{"formula": "K4Fe2O5", "sg": "C2/c, monoclinic", "case": "(010) slab, from the bulk band edges", "xc": "ML-r²SCAN+U", "ionization energy [eV]": 3.35}
{"formula": "EuPdIn", "sg": "Pnma", "xc": "ML-r2SCAN", "formation energy from the elements [eV per atom]": -0.80}
{"formula": "non-crystalline La2O3–B2O3 (86 mol% La2O3, 14 mol% B2O3)", "xc": "ML-r²SCAN with HSE06's shift", "remark": "a learned potential made the glass; this method failed a lab check", "predicted E_Tauc [eV]": 5.04}
{"formula": "WC contact to O-terminated diamond(110)", "xc": "ML-r2SCAN", "interfacial energy [J m⁻²]": 0.68}
{"formula": "K2PdCl6", "sg": "Fm-3m, cubic", "xc": "ML-r2SCAN", "predicted band gap [eV]": 1.32}
{"formula": "Ca3Ba–amorphous HfO2 interface", "xc": "ML-r2SCAN", "remark": "a learned potential made the glass; this method failed a lab check", "eWF [eV]": 3.22}
{"formula": "Pb2LiMgNi6C6", "sg": "P312", "xc": "ML-PBEsol", "predicted band gap [eV]": 0.00}
{"formula": "SrHfO3/LaY0.25Sc0.75O3 interface, strained to SrHfO3 (001)", "xc": "an ML model of a dielectric-dependent hybrid + spin-orbit coupling", "remark": "this method failed a lab check", "barrier height for holes going from SrHfO3 to LaSc0.75Y0.25O3 [eV]": -0.54}
{"formula": "YTi4Au8", "sg": "I4/mmm", "xc": "ML-r2SCAN", "plasma frequency [eV]": 2.61}
{"formula": "Sc2MoB2", "sg": "P4/mbm", "xc": "ML-r2SCAN", "plasma frequency [eV]": 3.87}
{"formula": "Cs3Mg2F7", "sg": "I4/mmm, tetragonal", "case": "(001) slab, from the bulk band edges", "xc": "ML-r2SCAN", "ionization energy [eV]": 5.93}
{"formula": "ThWGe2", "sg": "Pnma, orthorhombic", "case": "(011) slab", "xc": "ML-r²SCAN+rVV10", "γ_surf [J m⁻²]": 1.57}
{"formula": "crystalline TiVN2 on amorphous Al2O3 with 2 O/nm² between them", "xc": "ML-r2SCAN", "remark": "a learned potential made the glass; this method failed a lab check", "eWF [eV]": 4.75}
{"formula": "BaCa2(AsO4)2", "sg": "R-3", "xc": "ML-HSE06", "remark": "without LO-TO splitting", "highest-frequency Γ mode without LO–TO splitting [1/cm]": 874}
{"formula": "SrTi0.5Hf0.5O3/KTaO3 interface, strained to KTa0.5Nb0.5O3 (001)", "xc": "an ML model of a dielectric-dependent hybrid + spin-orbit coupling", "remark": "this method failed a lab check", "barrier height for holes going from SrHf0.5Ti0.5O3 to KTaO3 [eV]": -0.03}
{"formula": "K2Pu3AgF12", "sg": "Pna2_1, orthorhombic", "xc": "ML-r²SCAN+U", "electron effective mass [m0]": 27.6}
{"formula": "MnBeS2", "sg": "P-4m2, tetragonal", "xc": "ML-r²SCAN+rVV10", "effective mass of holes [m0]": 1.33}
{"formula": "crystalline NbVN2 on amorphous HfO2", "xc": "ML-r2SCAN", "remark": "a learned potential made the glass; this method failed a lab check", "eWF [eV]": 3.80}
{"formula": "AlP/ZnTe0.75Se0.25 interface, strained to Zn0.25Cd0.75Se (001)", "xc": "ML-HSE06 + spin-orbit coupling", "remark": "this method failed a lab check", "barrier height for electrons going from AlP to ZnSe0.25Te0.75 [eV]": 0.71}
{"formula": "Li2CaSi4S4", "sg": "C2/c, monoclinic", "case": "temperature: 300", "xc": "ML-r²SCAN+rVV10", "direction-averaged phonon thermal conductivity of the isotopically pure crystal at room temperature from the Boltzmann transport equation with r2SCAN [W m⁻¹ K⁻¹]": 3.01}
{"formula": "aluminium diboride-structured ScB2(10−11) with a Pt(001) overlayer", "xc": "ML-r²SCAN+rVV10", "remark": "this method failed a lab check", "ideal work of separation [J m⁻²]": 4.78}
{"formula": "single-layer phosphorene/Os(10-10)", "xc": "ML-r²SCAN+rVV10 with HSE06 band edges", "remark": "this method failed a lab check", "barrier height Φ_Bn [eV]": 0.59}
{"formula": "Li10Sc2TiSe2S6", "sg": "P2, monoclinic", "case": "(100) slab", "xc": "an ML model of the study of adsorption in HSE06 (starting from r²SCAN's structures)", "E_ad of O using HSE06 [eV]": -1.52}
{"formula": "BaPt4Se8", "sg": "C2/m", "xc": "ML-r2SCAN", "formation energy from the elements [eV per atom]": -0.73}